{"formula": "fcc Ag (110) on top of tetragonal CuInSe2 (101)", "xc": "ML-r2SCAN+rVV10", "remark": "this method failed a lab check", "work of separation [J/m2]": 1.10}